Neural-network predictions for real and hypothetical materials (not simulated directly)

amorphous 55Nb2O5–24.8CaO–20.2TiO2 (mol%); ML-r2SCAN with HSE06's shift (remark: a learned potential made the glass; this method failed a lab check); predicted E_Tauc: 4.24 eV